Estimates for ideal, clean interfaces

P63/mmc WSe2(0001) on R-3 BaSnF6(11-20); ML-estimated r²SCAN+rVV10; interfacial work of separation 0.26 J/m²